Every entry in this file is a machine-learned estimate of what the listed functional would return, not a calculated or measured result. Some random noise has been added.

The work of separation (relaxed separated slabs minus the joined interface, per unit area, with the impurity on its preferred side) for the Sn(100)/HfN(001) stack with 8.0 hydrogen atoms per square nanometre between the layers (remark: not checked against measurements), according to ML-r²SCAN, is about 0.9 J m⁻².
With the ML-r²SCAN functional, the work of separation (relaxed separated slabs minus the joined interface, per unit area, with the impurity on its preferred side) for NiAl(110) on Ta2C(01-11) with 13.6 hydrogen atoms per square nanometre between them (remark: not checked against measurements) works out to 1.66 J m⁻².
The predicted work of separation (relaxed, with the impurity staying on whichever surface gives the lower energy) for YF3(010) covered first with a sheet density of 3.6e14 fluorine atoms per cm² and then with Nb(110) (remark: this method failed a lab check: a work of adhesion's change between two substrates), using ML-r²SCAN+rVV10, is 0.7 J m⁻².
In the ML-r²SCAN description of the Cr(110)/baddeleyite-type HfO2(111) junction incorporating 0.88 ML of chlorine (remark: not checked against measurements), the work of separation is 0.25 J m⁻².
The interfacial work of separation for the interface between TiAl(101) and Hf-terminated SrHfO3(010) containing boron impurities at 2.5e14 cm⁻² (remark: not checked against measurements), according to ML-r²SCAN, is about 1.1 J m⁻².
At the ML-r²SCAN level, the relaxed film-substrate work of separation for Ti(0001) on VSi-terminated V3Si(001) with chlorine at an areal density of 3.7 nm^-2 where the two meet (remark: not checked against measurements) is 2.1 J m⁻².
Method: ML-r²SCAN; property: relaxed work of separation (cost per unit area of detaching the film, with the impurity on the more favourable face); structure: Sr(111)/Ta-terminated Ta2N(10-11) with titanium at 1.43 monolayer coverage between film and substrate (remark: not checked against measurements); value: 1.20 J m⁻².
The table lists the ML-r²SCAN interfacial work of separation for Sc2O3(110) covered first with a sheet density of 1.2e15 fluorine atoms per cm² and then with W(110) (remark: not checked against measurements) as 0.7 J m⁻².
Based on ML-r²SCAN, the relaxed work of separation (cost per unit area of detaching the film, with the impurity on the more favourable face) for the Pb(111)/Ta-terminated Ta2AlC(0001) interface with 6.8 atoms/nm² of hydrogen (remark: not checked against measurements) is estimated at 1.29 J m⁻².
